Predictions of a model fitted to DFT for materials that may not exist:

V2Ru5Rh [I4/mmm, no. 139] was studied in ML-r2SCAN, where its predicted band gap equals 0.00 eV.

The (10-1) surface plane of La4Zn3Al [Pm, no. 6] was studied in ML-r2SCAN, where its surface energy equals 0.90 J/m2.

Pmn21 Te2SO7(010) on P4/nmm Ba2OTe(001) was studied in ML-r2SCAN+rVV10 with HSE06 band edges, where its valence offset (film less substrate) equals -4.37 eV.

glassy Sr0.5Al0.23Y0.17Hf0.1O0.806N0.329 was studied in ML-r2SCAN (remark: a learned potential made the glass), where its static dielectric constant equals 14.8.

AlW on an a-SiO2 substrate was studied in ML-r2SCAN (remark: a learned potential made the glass), where its unrelaxed work of separation equals 0.78 J/m².

Within ML-r2SCAN+rVV10, glassy Si20Ge2Sb5Se73 (remark: a learned potential made the glass) is found to have a density of 3.77 g/cm³.

The (100) surface plane of TaV2Tc6W3 [Fm-3m, no. 225] was studied in ML-r2SCAN, where its work function equals 3.96 eV.

MnNbO4 [I-4m2] was studied in ML-HSE06, where its predicted band gap equals 1.59 eV.